# Values estimated by a neural network

ML-r2SCAN with HSE06's shift predicts that Si31.9Nb6.1O27.9N34.1 glass (remark: a learned potential made the glass; this method failed a lab check) has a predicted optical band gap (Tauc) of 3.40 eV.
ML-r2SCAN, from the Fermi surface predicts that Y8GeSe3S3 (R-3m) has an average plasma frequency ωp of 2.62 eV.
an ML model of a learned potential predicts that amorphous Si61Y32Ti7 oxynitride with 36% N has a density of 3.65 g/cm3.
ML-r2SCAN+rVV10 with HSE06 band edges predicts that I4/mmm Ba2ZnN2(101) on Pnma BaCu2Se2(001) has a valence band discontinuity ΔEv (positive if higher in the film) of -0.16 eV.